Estimates for ideal, clean interfaces

cubic YNiBi(110) grown on cubic LiBr(100) / ML-r2SCAN+rVV10 / work per unit area to separate the interface into two free surfaces: 0.48 J/m2
Pm-3m MgAu(111) on F-43m ZnS(110) / ML-r2SCAN+rVV10 (remark: this method failed a lab check: work of separation) / work per unit area to separate the interface into two free surfaces: 0.87 J/m2
Fm-3m ScSb(100) on C2/m Ga2O3(100) / ML-r2SCAN+rVV10 (remark: this method failed a lab check: work of separation) / work per unit area to separate the interface into two free surfaces: 0.56 J/m2
bcc Ta(110) grown on TaN(10$\bar{1}$0) (P$\bar{6}$m2) / ML-r2SCAN+rVV10 / work per unit area to separate the interface into two free surfaces: 4.07 J/m2
orthorhombic InVO$_{4}$(001) grown on tetragonal LaOCl(001) / ML-r2SCAN+rVV10 / work per unit area to separate the interface into two free surfaces: 0.78 J/m2
trigonal MgI$_{2}$(0001) grown on orthorhombic PdF$_{4}$(100) / ML-r2SCAN+rVV10 / work per unit area to separate the interface into two free surfaces: 0.4 J/m2
rhombohedral RbHoO$_{2}$(0001) grown on cubic BaZrO$_{3}$(100) / ML-r2SCAN+rVV10 / work per unit area to separate the interface into two free surfaces: 0.37 J/m2
C2/m TaSb2(20-1) on Pm-3m ScAl3(100) / ML-r2SCAN+rVV10 / work per unit area to separate the interface into two free surfaces: 1.67 J/m2
orthorhombic VB(010) grown on cubic ZnS(110) / ML-r2SCAN+rVV10 (remark: this method failed a lab check: work of separation) / work per unit area to separate the interface into two free surfaces: 2.06 J/m2
tetragonal NbAs(001) grown on γ′-Cu$_{3}$Al(100) / ML-r2SCAN+rVV10 / work per unit area to separate the interface into two free surfaces: 3.95 J/m2
orthorhombic CaAg(111) grown on orthorhombic HfSi(001) / ML-r2SCAN+rVV10 / work per unit area to separate the interface into two free surfaces: 1.75 J/m2
cubic LuRh$_{2}$(110) grown on delafossite PtCoO$_{2}$(0001) / ML-r2SCAN+rVV10 / work per unit area to separate the interface into two free surfaces: 5.41 J/m2